# Estimates from a network trained on simulations (not calculations)

SrCaRh2C2O8 (C2/m), (100) surface, from the bulk band edges / ML-DFT-r2SCAN / E_vac − E_VBM: 4.62 eV
(100) Y3Ag3ZrTe8 surface (Cmm2, no. 35), from the bulk band edges / ML-DFT-r2SCAN / E_vac − E_VBM: 5.03 eV